Task: estimate the ML-r2SCAN+rVV10 with HSE06 band edges result for Ti3C2Cl2/ZrNCl monolayer (remark: this method failed a lab check).
Answer: electron barrier 0.2 eV

Q: What does ML-r2SCAN+rVV10 with HSE06 band edges give for WSi2 (110)/α-In2Se3 monolayer (tetrahedral In down) (remark: this method failed a lab check)?
A: The electron barrier is 0.2 eV.

Task: estimate the ML-r2SCAN+rVV10 with HSE06 band edges result for monolayer WS2 on Sb(01-12) (remark: this method failed a lab check).
Answer: electron barrier 0.5 eV

Q: What does ML-r2SCAN+rVV10 with HSE06 band edges give for In (101)/MoTe2 monolayer (remark: this method failed a lab check)?
A: The electron barrier is 0.4 eV.

Q: What does ML-r2SCAN+rVV10 with HSE06 band edges give for TiSe2/MoSSe monolayer (S side down) (remark: this method failed a lab check)?
A: The electron barrier is 1.0 eV.

Q: What does ML-r2SCAN+rVV10 with HSE06 band edges give for TiTe2/ZrS2 monolayer (remark: this method failed a lab check)?
A: The electron barrier is 0.3 eV.

Q: What does ML-r2SCAN+rVV10 with HSE06 band edges give for VN (100)/GaS monolayer (remark: this method failed a lab check)?
A: The electron barrier is 0.4 eV.

Task: estimate the ML-r2SCAN+rVV10 with HSE06 band edges result for monolayer MoS2 on Ti2CCl2 (remark: this method failed a lab check).
Answer: electron barrier 0.6 eV

Q: What does ML-r2SCAN+rVV10 with HSE06 band edges give for Cu3Au (111)/HfS2 monolayer (remark: this method failed a lab check)?
A: The electron barrier is 0.3 eV.

Q: What does ML-r2SCAN+rVV10 with HSE06 band edges give for Os (0001)/ZrS3 monolayer (remark: this method failed a lab check)?
A: The electron barrier is 0.1 eV.

Task: estimate the ML-r2SCAN+rVV10 with HSE06 band edges result for In (001)/phosphorene monolayer (remark: this method failed a lab check).
Answer: electron barrier 0.3 eV

Q: What does ML-r2SCAN+rVV10 with HSE06 band edges give for monolayer GeS on Pt(100) (remark: this method failed a lab check)?
A: The electron barrier is 1.0 eV.

Q: What does ML-r2SCAN+rVV10 with HSE06 band edges give for TiN (100)/MoS2 monolayer (remark: this method failed a lab check)?
A: The electron barrier is 0.1 eV.

Task: estimate the ML-r2SCAN+rVV10 with HSE06 band edges result for TiN (100)/α-In2Se3 monolayer (tetrahedral In down) (remark: this method failed a lab check).
Answer: electron barrier -0.1 eV

Task: estimate the ML-r2SCAN+rVV10 with HSE06 band edges result for PdBi2/α-In2Se3 monolayer (tetrahedral In down) (remark: this method failed a lab check).
Answer: electron barrier 0.1 eV

Task: estimate the ML-r2SCAN+rVV10 with HSE06 band edges result for Au (110)/TiS3 monolayer (remark: this method failed a lab check).
Answer: electron barrier 0.2 eV

Task: estimate the ML-r2SCAN+rVV10 with HSE06 band edges result for TiC (100)/ZrS3 monolayer (remark: this method failed a lab check).
Answer: electron barrier 0.1 eV

Task: estimate the ML-r2SCAN+rVV10 with HSE06 band edges result for NiSi2 (110)/HfS2 monolayer (remark: this method failed a lab check).
Answer: electron barrier 0.3 eV

Q: What does ML-r2SCAN+rVV10 with HSE06 band edges give for Mo (111)/SnS2 monolayer (remark: this method failed a lab check)?
A: The electron barrier is 0.8 eV.

Task: estimate the ML-r2SCAN+rVV10 with HSE06 band edges result for TiS2/ZrS2 monolayer (remark: this method failed a lab check).
Answer: electron barrier 0.9 eV

Task: estimate the ML-r2SCAN+rVV10 with HSE06 band edges result for TaC (100)/MoSSe monolayer (S side down) (remark: this method failed a lab check).
Answer: electron barrier 0.2 eV

Task: estimate the ML-r2SCAN+rVV10 with HSE06 band edges result for Zn (10-10)/PtSe2 monolayer (remark: this method failed a lab check).
Answer: electron barrier 0.7 eV

Task: estimate the ML-r2SCAN+rVV10 with HSE06 band edges result for monolayer GaTe on NbC(100) (remark: this method failed a lab check).
Answer: electron barrier 0.3 eV

Task: estimate the ML-r2SCAN+rVV10 with HSE06 band edges result for NiSi2 (111)/MoTe2 monolayer (remark: this method failed a lab check).
Answer: electron barrier 0.6 eV